AlGaAs$_2$ (100) [zincblende (110)] with a Nb (100) overlayer
functional: ML-r2SCAN+rVV10 with HSE06 band edges
remark: this method failed a lab check
electron barrier: 0.92 eV

C2/m Nb2Se(001) on P42/nmc ZrO2(001)
functional: ML-r2SCAN+rVV10 with HSE06 band edges
remark: this method failed a lab check
electron barrier: 0.95 eV

CaO (100) with a Mo$_3$B$_2$ (110) overlayer
functional: ML-r2SCAN+rVV10 with HSE06 band edges
remark: this method failed a lab check
electron barrier: 1.78 eV

Fm-3m Pt(111) on P4/nmm BaZrN2(001)
functional: ML-r2SCAN+rVV10 with HSE06 band edges
remark: this method failed a lab check
electron barrier: 1.13 eV

Pb$_2$ZrTiO$_6$ (110) [perovskite (100)] with a Pd (111) overlayer
functional: ML-r2SCAN+rVV10 with HSE06 band edges
remark: this method failed a lab check
electron barrier: 1.68 eV

InSe (0001) (P$\bar{6}$m2) with a MoN (11$\bar{2}$0) overlayer
functional: ML-r2SCAN+rVV10 with HSE06 band edges
remark: this method failed a lab check
electron barrier: -0.01 eV

YTaO$_4$ (001) with a HoRh (100) overlayer, fit 3
functional: ML-r2SCAN+rVV10 with HSE06 band edges
remark: this method failed a lab check; 4f levels left out
electron barrier: 1.02 eV

Fd-3m SrPd2(111) on Fddd RuGa2(001)
functional: ML-r2SCAN+rVV10 with HSE06 band edges
remark: this method failed a lab check
electron barrier: 0.94 eV

MoO$_3$ (100) with a Tm (10$\bar{1}$0) overlayer
functional: ML-r2SCAN+rVV10 with HSE06 band edges
remark: this method failed a lab check; 4f levels left out
electron barrier: 0.20 eV

AlGaAs$_2$ (100) [zincblende (110)] with a Ta$_2$AlC (0001) overlayer
functional: ML-r2SCAN+rVV10 with HSE06 band edges
remark: this method failed a lab check
electron barrier: 0.56 eV

CdZnTe$_2$ (112) [zincblende (110)] with a ZrSiS (001) overlayer
functional: ML-r2SCAN+rVV10 with HSE06 band edges
remark: this method failed a lab check
electron barrier: 0.91 eV

P6/mmm TaB2(10-12) on P212121 As2O5(101)
functional: ML-r2SCAN+rVV10 with HSE06 band edges
remark: this method failed a lab check
electron barrier: 0.28 eV